Machine-learning estimates, not calculations

ML-predicted r²SCAN+rVV10 predicts that TaGe<sub>2</sub>(10-10) on orthorhombic perovskite BaTiO<sub>3</sub>(010) (remark: this method failed a lab check: work of separation) has an interfacial work of separation of 1.84 J/m2.